Estimates, from a fitted model

Each compound, then its ML-estimated highest zone-center phonon frequency [THz]
Sr5Pd3: 4.4
RbZrSeN: 18
Ba3HgNb2S9: 13
tetragonal NaSc4F13 (I-4): 18
LiGaS2O8: 39
RhC2Au: 37
Dy2Ti2S7: 12
Na0.54Cs0.06CoO2: 22
Co3Ge2Rh2: 8.4
triclinic SbTe2Tl6 (P-1): 3.5
CaSiH2ClO3: 75
K2FeH12Se2O14: 76
CBrO: 58
TiV2O7: 30
Pr4Fe3N4: 16
P2Se2O3: 34
SmInS3: 10
Pd2SeI2: 7.4
CsAg3(IrO3)2: 20
SnSe1.99S0.01: 7.9
LaAg6C3O9: 43
TbAlSe3: 11
Ga11AgO17: 24
tetragonal Li6WN4 (P4_2/nmc): 26
RuTaO4: 24
tetragonal AgPtF6 (P-4c2): 18
Ta2Cd2Fe4PbO13: 23
NaPr(SO4)2: 36
Mg2As0.69P1.31Se7: 14
CeB12: 35
La2C3N6: 62
LiCdIn3Te6: 8.6